# Estimates from a network trained on simulations (not simulated directly)

With ML-HSE06 + SOC, we obtain for the AlGaN (Al content 68.75%)/In0.125Al0.625Ga0.25N interface, coherently strained to (0001)-oriented AlN (remark: this method failed a lab check) a CBM of the second layer relative to the first layer of -0.64 eV.

Calculations on Zn0.3125Mg0.6875S0.9375Te0.0625/In0.25Al0.625Ga0.125As on In0.25Ga0.75As(001) with ML-HSE06 + SOC (remark: this method failed a lab check) yield a CBM of the second layer relative to the first layer of -0.02 eV.

Calculations on the ZnSSe (Se content 62.5%)/MgSe interface, coherently strained to (001)-oriented Zn0.375Cd0.625Se with ML-HSE06 + SOC (remark: this method failed a lab check) yield a CBM of the second layer relative to the first layer of 0.57 eV.

Calculations on the In0.1875Al0.375Ga0.4375N/Mg0.1875Cd0.1875Zn0.625O interface, coherently strained to (0001)-oriented ZnO with ML-HSE06 + SOC (remark: this method failed a lab check) yield a CBM of the second layer relative to the first layer of -0.46 eV.

Calculations on the Al0.0625Ga0.9375As0.125Sb0.875/In0.3125Al0.6875As0.5Sb0.5 interface, coherently strained to (001)-oriented AlAs0.3125Sb0.6875 with ML-HSE06 + SOC (remark: this method failed a lab check) yield a CBM of the second layer relative to the first layer of 0.25 eV.

Calculations on the GaP/In0.75Al0.25As0.875Sb0.125 interface, coherently strained to (001)-oriented InAs with ML-HSE06 + SOC (remark: this method failed a lab check) yield a CBM of the second layer relative to the first layer of 0.00 eV.

With ML-HSE06 + SOC, we obtain for the In0.3125Al0.3125Ga0.375P/Al0.125Ga0.875As0.5625P0.4375 interface, coherently strained to (001)-oriented GaSb (remark: this method failed a lab check) a CBM of the second layer relative to the first layer of -0.16 eV.

Calculations on the InGaAs (In content 31.25%)/AlAsP (P content 68.75%) interface, coherently strained to (001)-oriented In0.625Al0.375As with ML-HSE06 + SOC (remark: this method failed a lab check) yield a CBM of the second layer relative to the first layer of 0.36 eV.

Calculations on GaAs0.5625Sb0.4375/GaAs0.3125Sb0.6875 on Al0.5625Ga0.4375Sb(001) with ML-HSE06 + SOC (remark: this method failed a lab check) yield a CBM of the second layer relative to the first layer of 0.16 eV.

With ML-HSE06 + SOC, we obtain for the GaPSb (Sb content 68.75%)/InP interface, coherently strained to (001)-oriented In0.8125Ga0.1875P (remark: this method failed a lab check) a CBM of the second layer relative to the first layer of -0.46 eV.

With ML-HSE06 + SOC, we obtain for the InGaAs (In content 81.25%)/In0.625Ga0.375As0.0625P0.9375 interface, coherently strained to (110)-oriented Ge (remark: this method failed a lab check) a CBM of the second layer relative to the first layer of 0.53 eV.

With ML-HSE06 + SOC, we obtain for the InAs/Hg0.125Zn0.6875Cd0.0625Mg0.125S0.9375Se0.0625 interface, coherently strained to (001)-oriented GaAs (remark: this method failed a lab check) a CBM of the second layer relative to the first layer of 0.61 eV.

Calculations on the CdZnO (Cd content 12.5%)/InGaN (In content 12.5%) interface, coherently strained to (0001)-oriented Cd0.25Zn0.75O with ML-HSE06 + SOC (remark: this method failed a lab check) yield a CBM of the second layer relative to the first layer of 0.26 eV.

Calculations on the GaSb/InGaSb (In content 12.5%) interface, coherently strained to (001)-oriented GaAs with ML-HSE06 + SOC (remark: this method failed a lab check) yield a CBM of the second layer relative to the first layer of -0.09 eV.

Calculations on the InAlAs (In content 62.5%)/GaAsSb (Sb content 37.5%) interface, coherently strained to (001)-oriented GaAs with ML-HSE06 + SOC (remark: this method failed a lab check) yield a CBM of the second layer relative to the first layer of 0.17 eV.

Calculations on AlAs0.75Sb0.25/GaAs on GaAs(110) with ML-HSE06 + SOC (remark: this method failed a lab check) yield a CBM of the second layer relative to the first layer of 0.09 eV.